ML estimates for known or invented materials.

ML-HSE06 with spin–orbit coupling predicts that InAs0.9375Sb0.0625/In0.125Al0.875As0.375Sb0.625 on In0.125Al0.875Sb(001) (remark: this method failed a lab check) has a barrier height for electrons going from InAs0.9375Sb0.0625 to In0.125Al0.875As0.375Sb0.625 of 1.22 eV.
ML-HSE06 with spin–orbit coupling predicts that the interface of In0.875Al0.125As with InAs0.625P0.375 on InP(110) (remark: this method failed a lab check) has a barrier height for electrons going from In0.875Al0.125As to InAs0.625P0.375 of -0.01 eV.
ML-HSE06 with spin–orbit coupling predicts that the interface of AlAs0.6875Sb0.3125 with InP on GaAs0.375Sb0.625(001) (remark: this method failed a lab check) has a barrier height for electrons going from AlAs0.6875Sb0.3125 to InP of -0.49 eV.
ML-HSE06 with spin–orbit coupling predicts that the interface of AlAs0.875Sb0.125 with In0.0625Ga0.9375As on AlAs0.875Sb0.125(001) (remark: this method failed a lab check) has a barrier height for electrons going from AlAs0.875Sb0.125 to In0.0625Ga0.9375As of -0.31 eV.
ML-HSE06 with spin–orbit coupling gives the interface of In0.5Al0.5As with In0.6875Al0.3125As0.625P0.375 on InP(001) (remark: this method failed a lab check) a barrier height for electrons going from In0.5Al0.5As to In0.6875Al0.3125As0.625P0.375 of -0.10 eV.
ML-HSE06 with spin–orbit coupling predicts that the interface of In0.4375Al0.1875Ga0.375As with In0.5Al0.125Ga0.375P on InP(001) (remark: this method failed a lab check) has a barrier height for electrons going from In0.4375Al0.1875Ga0.375As to In0.5Al0.125Ga0.375P of 0.39 eV.
ML-HSE06 with spin–orbit coupling predicts that the interface of InP with AlAs on Ge(110) (remark: this method failed a lab check) has a barrier height for electrons going from InP to AlAs of 0.25 eV.
ML-HSE06 with spin–orbit coupling gives Zn0.0625Cd0.9375Se/InAs0.8125Sb0.1875 on In0.875Al0.125As(001) (remark: this method failed a lab check) a barrier height for electrons going from Zn0.0625Cd0.9375Se to InAs0.8125Sb0.1875 of -0.24 eV.
ML-HSE06 with spin–orbit coupling predicts that the interface of InAs with Al0.8125Ga0.1875As0.375Sb0.625 on InAs(001) (remark: this method failed a lab check) has a barrier height for electrons going from InAs to Al0.8125Ga0.1875As0.375Sb0.625 of 1.18 eV.
ML-HSE06 with spin–orbit coupling predicts that Al0.75Ga0.25As/In0.4375Al0.3125Ga0.25As0.25P0.75 on GaAs(001) (remark: this method failed a lab check) has a barrier height for electrons going from Al0.75Ga0.25As to In0.4375Al0.3125Ga0.25As0.25P0.75 of 0.02 eV.
ML-HSE06 with spin–orbit coupling gives Al0.1875Ga0.8125As0.3125P0.6875/In0.0625Al0.9375P on Ge(110) (remark: this method failed a lab check) a barrier height for electrons going from Al0.1875Ga0.8125As0.3125P0.6875 to In0.0625Al0.9375P of -0.34 eV.
ML-HSE06 with spin–orbit coupling predicts that the interface of Al0.375Ga0.625As with Hg0.3125Zn0.6875S0.375Se0.625 on Ge0.9Sn0.1(001) (remark: this method failed a lab check) has a barrier height for electrons going from Al0.375Ga0.625As to Hg0.3125Zn0.6875S0.375Se0.625 of -0.73 eV.
ML-HSE06 with spin–orbit coupling predicts that In0.0625Al0.3125Ga0.625Sb/In0.875Ga0.125As0.5P0.5 on InAs(001) (remark: this method failed a lab check) has a barrier height for electrons going from In0.0625Al0.3125Ga0.625Sb to In0.875Ga0.125As0.5P0.5 of -0.95 eV.
ML-HSE06 with spin–orbit coupling gives the interface of In0.5Al0.3125Ga0.1875P with In0.875Al0.125P0.8125Sb0.1875 on InP(110) (remark: this method failed a lab check) a barrier height for electrons going from In0.5Al0.3125Ga0.1875P to In0.875Al0.125P0.8125Sb0.1875 of -0.13 eV.
ML-HSE06 with spin–orbit coupling gives the interface of In0.25Ga0.75As0.8125P0.1875 with In0.625Ga0.375P on GaAs(001) (remark: this method failed a lab check) a barrier height for electrons going from In0.25Ga0.75As0.8125P0.1875 to In0.625Ga0.375P of 0.16 eV.
ML-HSE06 with spin–orbit coupling gives Al0.6875Ga0.3125Sb/Al0.6875Ga0.3125As0.9375P0.0625 on InAs(001) (remark: this method failed a lab check) a barrier height for electrons going from Al0.6875Ga0.3125Sb to Al0.6875Ga0.3125As0.9375P0.0625 of -0.61 eV.
ML-HSE06 with spin–orbit coupling gives the interface of Al0.1875Ga0.8125As0.5625Sb0.4375 with In0.25Al0.75As on InAs(001) (remark: this method failed a lab check) a barrier height for electrons going from Al0.1875Ga0.8125As0.5625Sb0.4375 to In0.25Al0.75As of 0.32 eV.
ML-HSE06 with spin–orbit coupling gives Al0.5Ga0.5Sb/Hg0.375Cd0.625Se on GaSb(001) (remark: this method failed a lab check) a barrier height for electrons going from Al0.5Ga0.5Sb to Hg0.375Cd0.625Se of -1.39 eV.
ML-HSE06 with spin–orbit coupling gives the interface of Al0.0625Ga0.9375As with AlAs0.8125P0.1875 on Ge(110) (remark: this method failed a lab check) a barrier height for electrons going from Al0.0625Ga0.9375As to AlAs0.8125P0.1875 of -0.01 eV.
ML-HSE06 with spin–orbit coupling gives the interface of MgS0.3125Se0.6875 with Hg0.125Zn0.875Se0.3125Te0.6875 on GaSb(001) (remark: this method failed a lab check) a barrier height for electrons going from MgS0.3125Se0.6875 to Hg0.125Zn0.875Se0.3125Te0.6875 of -0.45 eV.
ML-HSE06 with spin–orbit coupling gives Al0.5Ga0.5P/In0.125Al0.125Ga0.75P on AlAs0.4375P0.5625(001) (remark: this method failed a lab check) a barrier height for electrons going from Al0.5Ga0.5P to In0.125Al0.125Ga0.75P of 0.25 eV.
ML-HSE06 with spin–orbit coupling gives the interface of In0.4375Ga0.5625As with Al0.5625Ga0.4375As0.8125Sb0.1875 on InP(001) (remark: this method failed a lab check) a barrier height for electrons going from In0.4375Ga0.5625As to Al0.5625Ga0.4375As0.8125Sb0.1875 of 0.78 eV.
ML-HSE06 with spin–orbit coupling predicts that the interface of InAs with In0.3125Ga0.6875Sb on InP(001) (remark: this method failed a lab check) has a barrier height for electrons going from InAs to In0.3125Ga0.6875Sb of 0.86 eV.
ML-HSE06 with spin–orbit coupling predicts that the interface of Hg0.0625Zn0.9375S0.6875Te0.3125 with Al0.25Ga0.75As on ZnSe(001) (remark: this method failed a lab check) has a barrier height for electrons going from Hg0.0625Zn0.9375S0.6875Te0.3125 to Al0.25Ga0.75As of 0.15 eV.
ML-HSE06 with spin–orbit coupling gives the interface of ZnS0.375Se0.3125Te0.3125 with AlP on InP(001) (remark: this method failed a lab check) a barrier height for electrons going from ZnS0.375Se0.3125Te0.3125 to AlP of -0.31 eV.
ML-HSE06 with spin–orbit coupling predicts that In0.4375Ga0.5625As/GaAs on GaP0.375Sb0.625(001) (remark: this method failed a lab check) has a barrier height for electrons going from In0.4375Ga0.5625As to GaAs of 0.21 eV.
ML-HSE06 with spin–orbit coupling gives the interface of Al0.8125Ga0.1875As0.75Sb0.25 with In0.125Ga0.875As0.25P0.75 on In0.125Al0.875As(001) (remark: this method failed a lab check) a barrier height for electrons going from Al0.8125Ga0.1875As0.75Sb0.25 to In0.125Ga0.875As0.25P0.75 of -0.08 eV.
ML-HSE06 with spin–orbit coupling gives the interface of GaAs with In0.375Al0.625As0.125P0.875 on GaAs0.375P0.625(001) (remark: this method failed a lab check) a barrier height for electrons going from GaAs to In0.375Al0.625As0.125P0.875 of -0.22 eV.
ML-HSE06 with spin–orbit coupling predicts that the interface of AlSb with In0.3125Ga0.6875As0.3125Sb0.6875 on InAs(001) (remark: this method failed a lab check) has a barrier height for electrons going from AlSb to In0.3125Ga0.6875As0.3125Sb0.6875 of -0.81 eV.
ML-HSE06 with spin–orbit coupling gives the interface of AlP0.5Sb0.5 with Zn0.25Mg0.75Se on MgS0.3125Te0.6875(001) (remark: this method failed a lab check) a barrier height for electrons going from AlP0.5Sb0.5 to Zn0.25Mg0.75Se of 0.20 eV.
ML-HSE06 with spin–orbit coupling predicts that GaP0.375Sb0.625/In0.4375Al0.5Ga0.0625As on InP(001) (remark: this method failed a lab check) has a barrier height for electrons going from GaP0.375Sb0.625 to In0.4375Al0.5Ga0.0625As of -0.22 eV.
ML-HSE06 with spin–orbit coupling predicts that In0.25Al0.75N/Al0.5Ga0.5N on GaN(0001) (remark: this method failed a lab check) has a barrier height for electrons going from In0.25Al0.75N to Al0.5Ga0.5N of 0.53 eV.